These calculated values have been blurred a little, so none is exact

Crystal; Symmetry; System; Theory; Remark; Result
β-silicon nitride; -; Hf substitutional on Si next to a Si-on-N antisite defect; approximate hybrid DFT (HSE06); "some electrons of Hf_Si–Si_N(-3) may be the host's own; some electrons of Hf_Si(-2) may be the host's own"; binding energy (positive if they attract) (Hf_Si(-2) + Si_N(-1) → Hf_Si–Si_N(-3)) 0.06 eV
m-hafnia; -; C substitutional on O next to a H interstitial; approximate hybrid DFT (HSE06); C_O–H_i(+5) may not be converged; binding energy (positive if they attract) (C_O(+4) + H_i(+1) → C_O–H_i(+5)) -0.7 eV
zinc-blende aluminum arsenide; F-43m; H interstitial next to a H interstitial; approximate hybrid DFT (HSE06); -; binding energy (positive if they attract) (H_i(-1) + H_i(+1) → H_i–H_i(0)) 1.72 eV
baddeleyite (zirconium dioxide); -; N substitutional on O next to a Sr substitutional on Zr; approximate hybrid DFT (HSE06); -; binding energy (positive if they attract) (N_O(+4) + Sr_Zr(-1) → N_O–Sr_Zr(+3)) 2.47 eV
beta-gallium(III) oxide; -; Mg substitutional on Ga next to a N substitutional on O; approximate hybrid DFT (HSE06); "Mg_Ga–N_O(+1) is lower with its parts further apart; Mg_Ga–N_O(+1) has rearranged away from the named sites; the host may rearrange around Mg_Ga–N_O(+1)"; binding energy (positive if they attract) (Mg_Ga(-1) + N_O(+2) → Mg_Ga–N_O(+1)) 1.16 eV
C; Fd-3m; interstitial C next to interstitial C; approximate hybrid DFT (HSE06); -; binding energy (positive if they attract) (C_i(-1) + C_i(0) → C_i–C_i(-1)) 6.01 eV
HZO; Pc; La substitutional on Hf next to a W substitutional on Hf, ordered alloy structure; approximate hybrid DFT (HSE06); -; binding energy (positive if they attract) (La_Hf(0) + W_Hf(+2) → La_Hf–W_Hf(+2)) 0.16 eV
wurtzite gallium(III) nitride; P63mc; Mg substitutional on Ga next to a H interstitial; approximate hybrid DFT (HSE06); -; binding energy (positive if they attract) (Fermi level at the conduction band's bottom) 0.36 eV
c-silicon; -; substitutional N next to a C interstitial; approximate hybrid DFT (HSE06); -; binding energy (positive if they attract) (N_Si(+1) + C_i(0) → N_Si–C_i(+1)) 3.52 eV
rhombohedral LAO; -; Ca substitutional on La next to a N substitutional on O; approximate hybrid DFT (HSE06); Ca_La–N_O(+6) may not be converged; binding energy (positive if they attract) (Ca_La(+1) + N_O(+4) + h⁺ → Ca_La–N_O(+6)) 2.09 eV
calcium fluoride; Fm-3m; Na substitutional on Ca next to an O substitutional on F; approximate hybrid DFT (HSE06); the host may rearrange around O_F(+2); binding energy (positive if they attract) (Na_Ca(0) + O_F(+2) → Na_Ca–O_F(+2)) 1.69 eV
zircon-type hafnium orthosilicate; -; N substitutional on O next to a Si-on-Hf antisite defect; approximate hybrid DFT (HSE06); -; binding energy (positive if they attract) (N_O(+3) + Si_Hf(0) → N_O–Si_Hf(+3)) 3.78 eV
IGZO; P2/m; F substitutional on O next to a W substitutional on In, ordered alloy structure; approximate hybrid DFT (HSE06); -; binding energy (positive if they attract) (F_O(+1) + W_In(+1) → F_O–W_In(+2)) -0.69 eV
α-quartz silicon dioxide; P3221; F substitutional on O next to a F interstitial; approximate hybrid DFT (HSE06); F_i can rearrange into a lower defect; binding energy (positive if they attract) (Fermi level at the conduction band's bottom) -1.02 eV
4H-SiC; P63mc; S on C's site next to interstitial C; approximate hybrid DFT (HSE06); S_C–C_i(0) has rearranged away from the named sites; binding energy (positive if they attract) (between neutral defects) 3.05 eV
ZrSiO4; I41/amd; F on O's site next to a vacancy of O; approximate hybrid DFT (HSE06); -; binding energy (positive if they attract) (between neutral defects) 0.88 eV
disilicon dinitride oxide; Cmc21; C substitutional on N next to a missing O atom; approximate hybrid DFT (HSE06); -; binding energy (positive if they attract) (C_N(0) + v_O(+1) → C_N–v_O(+1)) 1.31 eV
alpha-quartz germania; P3121; Y substitutional on Ge next to an Y substitutional on Ge; approximate hybrid DFT (HSE06); Y_Ge can rearrange into a lower defect; binding energy (positive if they attract) (between neutral defects) 2.21 eV
rutile stannic oxide; -; F substitutional on O next to a N substitutional on O; approximate hybrid DFT (HSE06); "F_O–N_O(+5) may not be converged; the host may rearrange around F_O–N_O(+5); N_O(+4) may not be converged; the host may rearrange around N_O(+4)"; binding energy (positive if they attract) (F_O(+1) + N_O(+4) → F_O–N_O(+5)) -0.32 eV
wurtzite aluminum nitride; -; Sc substitutional on Al next to the N self-interstitial; approximate hybrid DFT (HSE06); -; binding energy (positive if they attract) (Sc_Al(0) + N_i(+2) → Sc_Al–N_i(+2)) 0.19 eV
cubic gallium antimonide; -; Zn substitutional on Ga next to a missing Ga atom; approximate hybrid DFT (HSE06); -; binding energy (positive if they attract) (Zn_Ga(-1) + v_Ga(-3) → Zn_Ga–v_Ga(-4)) -0.64 eV
diamond-cubic germanium; -; substitutional S next to a single vacancy; approximate hybrid DFT (HSE06); -; binding energy (positive if they attract) (S_Ge(+1) + v_Ge(-2) → S_Ge–v_Ge(-1)) 2.86 eV
wurtzite zinc(II) oxide; P63mc; In substitutional on Zn next to a Sn substitutional on Zn; approximate hybrid DFT (HSE06); -; binding energy (positive if they attract) (In_Zn(+1) + Sn_Zn(+1) + e⁻ → In_Zn–Sn_Zn(+1)) -0.1 eV
alpha-aluminum oxide; R-3c; C substitutional on O next to a Ge substitutional on Al; approximate hybrid DFT (HSE06); -; binding energy (positive if they attract) (C_O(-2) + Ge_Al(+1) → C_O–Ge_Al(-1)) 2.81 eV